Estimated by a model fitted to DFT

formula  case  functional  remark  (3-/2-) triple acceptor level below the conduction band [eV]
2H-moly disulfide  sodium-vacancy pair (Na(Mo)–v(Mo))  surrogate HSE06  shallow levels aren't counted  0.27